{"formula": "Sr3Au5", "sg": "Cmcm, orthorhombic", "xc": "ML-r2SCAN", "ρ_0λ along the best axis [×10⁻¹⁶ Ω m²]": 24.4}
{"formula": "Ti2Rh8Zn", "sg": "C2/m, monoclinic", "xc": "ML-r2SCAN", "ρ_0λ along the best axis [×10⁻¹⁶ Ω m²]": 13.1}